The following values are all machine-learning estimates of the named functional's results, rather than calculations or measurements. Some random noise has been added.

The estimated r2SCAN data give the interfacial segregation energy (energy at the preferred interface site, taking the semiconductor interior as zero) for the Mo/Si(111) heterointerface hosting a single Al interstitial (remark: an idealized interface) as -2.8 eV.
The estimated r2SCAN interfacial dopant segregation energy for Be occupying one Si site where NiAs2 meets Si(001) (remark: an idealized interface) is -1.5 eV.
The estimated r2SCAN interfacial segregation energy (energy at the preferred interface site, taking the semiconductor interior as zero) for an extra Mn atom between lattice sites at the plane of contact between Nb3Ga and Ge(110) (remark: an idealized interface) is about -3.4 eV.
Within the estimated r2SCAN approximation, the segregation energy (best interface site versus semiconductor bulk, negative values favour pile-up) for a substitutional Bi atom at the Mg0.8Al0.2O1.1/Si(001) interface (remark: an idealized interface; a learned potential made the glass) takes the value -0.6 eV.
Turning to a single C interstitial located at the Ge(001)/Sc0.9Si0.1O1.55 boundary (remark: an idealized interface; a learned potential made the glass), the estimated r2SCAN best-site segregation energy (interface minus semiconductor interior) amounts to about -1.00 eV.
With exchange and correlation described by estimated r2SCAN, the dopant segregation energy for a single Sn atom replacing Ge located at the Ge(001)/Y3Si5 (AlB2 type with ordered vacancies) boundary (remark: an idealized interface) is -0.4 eV.
